Surrogate-model predictions

[ML-estimated r2SCAN+rVV10] Ta₂Si (101) on a WC (11-20) substrate: work of separation (WoS) = 4.56 J m-2
[ML-estimated r2SCAN+rVV10] Gd₂BiO₂ (001) on a CuAl₂ (101) substrate: work of separation (WoS) = 2.01 J m-2
[ML-estimated r2SCAN+rVV10] Hf₃AlN (010) on a NiTiO₃ (0001) substrate (remark: this method failed a lab check: work of separation): work of separation (WoS) = 2.92 J m-2
[ML-estimated r2SCAN+rVV10] In (101) on an In₆WO₁₂ (0001) substrate (remark: this method failed a lab check: work of separation): work of separation (WoS) = 0.78 J m-2